{"formula": "a-Al2O3/Cd3Pd interface", "xc": "ML-r²SCAN", "remark": "a learned potential made the glass; this method failed a lab check", "effective work function [eV]": 3.94}
{"formula": "a-HfSiO4/crystalline Zr3TiN4 interface", "xc": "ML-r²SCAN", "remark": "a learned potential made the glass; this method failed a lab check", "effective work function [eV]": 3.72}
{"formula": "YTa on amorphous Al2O3", "xc": "ML-r²SCAN", "remark": "a learned potential made the glass; this method failed a lab check", "effective work function [eV]": 3.39}
{"formula": "HfPt on amorphous SiO2", "xc": "ML-r²SCAN", "remark": "a learned potential made the glass; this method failed a lab check", "effective work function [eV]": 3.87}
{"formula": "a-ZrO2/Sn3Ir interface", "xc": "ML-r²SCAN", "remark": "a learned potential made the glass; this method failed a lab check", "effective work function [eV]": 4.23}
{"formula": "a-ZrO2/largely disordered Co3In interface", "xc": "ML-r²SCAN", "remark": "a learned potential made the glass; this method failed a lab check", "effective work function [eV]": 4.15}
{"formula": "PbSn on amorphous ZrO2 with 4.5 O/nm² between them", "xc": "ML-r²SCAN", "remark": "a learned potential made the glass; this method failed a lab check", "effective work function [eV]": 4.56}
{"formula": "a-Al2O3/Ru3Rh interface", "xc": "ML-r²SCAN", "remark": "a learned potential made the glass; this method failed a lab check", "effective work function [eV]": 4.60}
{"formula": "a-Al2O3/NbRe interface", "xc": "ML-r²SCAN", "remark": "a learned potential made the glass; this method failed a lab check", "effective work function [eV]": 3.91}
{"formula": "a-ZrO2/Sb3Zr interface, interfacial oxygen 4.5 nm⁻²", "xc": "ML-r²SCAN", "remark": "a learned potential made the glass; this method failed a lab check", "effective work function [eV]": 4.30}
{"formula": "a-HfSiO4/CoTi interface", "xc": "ML-r²SCAN", "remark": "a learned potential made the glass; this method failed a lab check", "effective work function [eV]": 3.98}
{"formula": "a-HfO2/NbSi3 interface, interfacial oxygen 4.5 nm⁻²", "xc": "ML-r²SCAN", "remark": "a learned potential made the glass; this method failed a lab check", "effective work function [eV]": 3.91}